Note: every value here is a machine-learned estimate of the named method's result; none was calculated or measured. Some random noise has been added.

Within estimated r2SCAN meta-GGA, the relaxed separation work (lower of the values for leaving the impurity on the film or on the substrate) for the Li(110)/Mo$_{2}$C(111) interface with 9.2 C atoms per square nanometre (remark: not checked against measurements) comes to 2.16 J m-2.
Estimated HSE06 hybrid DFT puts the binding energy Eb (energy released on pairing) for neutral defects for a defect pair of a substitutional As impurity at the F site and a substitutional C impurity at the Ca site in calcium difluoride (Fm-3m) at about 7.31 eV.
The predicted interfacial work of separation for the Al$_{3}$Sc(111)/Sn-ended Zr$_{2}$SnC(0001) junction incorporating a sheet density of 4.7e14 Si atoms per cm² (remark: not checked against measurements), using estimated r2SCAN meta-GGA, is about 1.1 J m-2.
The predicted pair binding energy for neutral defects (energy cost of separating the pair) for a defect pair of substitutional manganese and substitutional iron (Mn_Ge–Fe_Ge) in α-Ge, using estimated HSE06 hybrid DFT, is about 1.9 eV.
For the relaxed film-substrate work of separation for an overlayer of W(110) on TiC(001) with an amount of Cl equivalent to 0.67 ML at the buried interface (remark: this method has passed no lab check, and failed one on pairs that react), the estimated r2SCAN+rVV10 value is 0.6 J m-2.
Estimated binding energy (positive if they attract) (between neutral defects) for N on Ge's site next to interstitial F in zinc-blende SiGe (F-43m, an ordered alloy) (estimated HSE06 hybrid DFT): 2.6 eV.
The estimated HSE06 hybrid DFT data give the interstitial-to-cluster binding energy for vanadium at an interstitial site attached to a vacancy with two Zn on neighbouring lattice sites in α-germanium (remark: all defects neutral) as 2.31 eV.
